Machine-learning estimates, not calculations

At the ML-estimated r²SCAN+rVV10 level, a cubic Nb<sub>3</sub>Pt(110)/monoclinic SrBi<sub>2</sub>O<sub>4</sub>(100) junction (remark: this method failed a lab check: work of separation) shows a work of interfacial separation of 1.64 J m⁻².

According to ML-estimated r²SCAN+rVV10, a rhombohedral Pd<sub>20</sub>Te<sub>7</sub>(11-20)/δ-Ni<sub>2</sub>Si(100) junction has a work of interfacial separation of 3.12 J m⁻².

At the ML-estimated r²SCAN+rVV10 level, a bcc Mo(110)/delafossite PtCoO<sub>2</sub>(01-12) junction shows a work of interfacial separation of 3.99 J m⁻².

According to ML-estimated r²SCAN+rVV10, a hexagonal TiB<sub>2</sub>(10-11)/cubic In<sub>2</sub>O<sub>3</sub>(110) junction (remark: this method failed a lab check: work of separation) has a work of interfacial separation of 2.76 J m⁻².